Estimates for ideal, clean interfaces

ML-estimated r2SCAN+rVV10 predicts that hexagonal GaN(0001)A covered by hexagonal YB2(10-10) (remark: this method failed a lab check: work of separation) has an ideal work of separation of 4.07 J/m². ML-estimated r2SCAN+rVV10 gives β-NaN3(01-12) covered by cubic LaZn(110) (remark: this method failed a lab check: work of separation) an ideal work of separation of 0.82 J/m². ML-estimated r2SCAN+rVV10 gives R-3 YI3(0001) on R-3m Bi2Te2Se(0001) an ideal work of separation of 0.22 J/m². ML-estimated r2SCAN+rVV10 predicts that P63/mmc BN(0001) on Pbcm TlF(100) has an ideal work of separation of 0.3 J/m².